About these data: all values are estimated by a machine-learned model of the named method and are neither calculated nor measured. Some random noise has been added.

Based on estimated HSE06, the interstitial trapping energy (energy before capture minus energy after, neutral charge states throughout) for the defect in germanium made by adding one Ta atom in an interstitial position to a monovacancy with one N substituted in its first shell is estimated at 4.8 eV.
We consider the Na_i defect at the interface of Zr2Rh on germanium(111) (remark: an idealized interface), for which the estimated r²SCAN segregation energy (energy change on moving the dopant from inside the semiconductor to its most stable interface site) is about -1.45 eV.
Here the segregation energy (minimum dopant energy over interface sites minus its energy within the semiconductor) for a substitutional B atom at the interface of a-AlO1.29N0.14 on silicon(001) (remark: an idealized interface; a learned potential made the glass) is given by estimated r²SCAN as about -1.13 eV.
Estimated r²SCAN puts the interface segregation energy for an interface between zirconium carbide and silicon(111) containing one Na atom in an interstitial position (remark: an idealized interface) at -0.7 eV.
What does estimated HSE06 give for the E_bind (neutral pair from neutral constituents, positive means attraction) of the complex formed by a substitutional La dopant and C in an interstitial position in diamond-cubic Ge (No. 227)? about 2.3 eV.
Estimated r²SCAN | an interface between zirconium monosilicide and silicon(110) containing the Hf_i defect (remark: an idealized interface) | best-site segregation energy | -2.2 eV
If you need the pair dissociation energy (energy needed to split the neutral pair into isolated neutral defects) for a pair of adjacent defects in 1L molybdenum disulfide comprising F occupying one S site and a single B adatom, estimated HSE06 gives 3.3 eV.
For the rhodium/germanium(001) heterointerface hosting substitutional As on the Ge site (remark: an idealized interface), the estimated r²SCAN segregation energy is -0.89 eV.
Going by estimated HSE06, the binding energy of the complex (positive means attraction) for neutral defects for a barium–gallium defect pair (Ba_Si–Ga_Si) in silicon should be 0.9 eV.
Within estimated HSE06, the interstitial binding energy (relative to the existing neutral cluster and a distant neutral interstitial, positive if bound) for the defect in Si-I made by adding C at an interstitial site to the Zn2V cluster comes to about 4.61 eV.
The pairing energy for neutral defects (energy released on pairing) obtained with estimated HSE06 for Cu on Si's site next to interstitial Cr in 4H-SiC (P63mc) is 4.33 eV.
What does estimated r²SCAN give for the work of separation of gallium(010)/cobalt monosilicide (001) (FeSi structure) with B at 9.4 atoms per nm² between film and substrate (remark: not checked against measurements)? about 1.64 J m-2.
Estimated HSE06 puts the binding energy (positive if they attract) (between neutral defects) for the Cu_Si–N_C center in 4H-SiC (P6_3mc) at 3.0 eV.
What does estimated HSE06 give for the binding energy of the complex (energy released on pairing) for neutral defects of H on O's site next to P on O's site in ceria (CeO2) (Fm-3m)? 0.37 eV.
